orthorhombic SnCa2 / ML-DFT-r2SCAN / average electron effective mass 0.34 m₀
Ge12H11SO4 [P-1] / ML-r2SCAN+rVV10 / average electron effective mass 1.26 m₀
AgAsSeO6 [P312] / ML-DFT-r2SCAN / average electron effective mass 0.37 m₀
Ag2BaGeSe4 [I222] / ML-r2SCAN+rVV10 / average electron effective mass 0.32 m₀
TiBa3As4 [Pnma] / ML-r2SCAN+rVV10 / average electron effective mass 1.63 m₀
PdBaO3 [Pnma] / ML-r2SCAN+rVV10, without spin-orbit coupling, over all directions / average electron effective mass 3.1 m₀
CrMoN2O2F14 [P-1] / ML-r2SCAN+rVV10 / average electron effective mass 37 m₀
CdYCsBr6 [P312] / ML-r2SCAN+rVV10 / average electron effective mass 0.71 m₀
GeSeS [C2/m] / ML-r2SCAN+rVV10 / average electron effective mass 0.48 m₀
AlNa3F6 [C2/c] / ML-DFT-r2SCAN / average electron effective mass 0.58 m₀
Ga3Se2S [C2/m] / ML-r2SCAN+rVV10 / average electron effective mass 0.39 m₀
NbCrW2O8 [Cmmm] / ML-r2SCAN+U / average electron effective mass 1.16 m₀